Machine-learning estimates, not calculations

According to surrogate HSE, Be on Zr's site next to interstitial Co in HfZrO4 in Pc (an ordered alloy) (remark: shallow levels aren't counted) has a transition level above valence band (0/-1) of 3.41 eV. According to estimated HSE, the In(Zr)–N(O) pair in monoclinic zirconium(IV) oxide in #14 (remark: shallow levels aren't counted) has a transition level above valence band (+6/+4) of 0.33 eV. At the surrogate HSE level, the Ba(C)–V(Si) pair in 3C-carborundum in #216 (remark: shallow levels aren't counted) shows a transition level above valence band (+2/+1) of 0.27 eV. At the surrogate HSE level, S on O's site next to Si on O's site in HfO2 in Pca21 (remark: shallow levels aren't counted) shows a transition level above valence band (0/-2) of 3.78 eV. At the ML-estimated HSE level, Nb on Al's site next to Sn on Al's site in alpha-Al2O3 in R-3c (remark: shallow levels aren't counted) shows a transition level above valence band (-2/-3) of 7.81 eV. According to estimated HSE, the B(In)–Mn(In) pair in indium gallium zinc oxide (InGaZnO4) in #10 (ordered alloy structure) (remark: shallow levels aren't counted) has a transition level above valence band (+1/0) of 1.03 eV.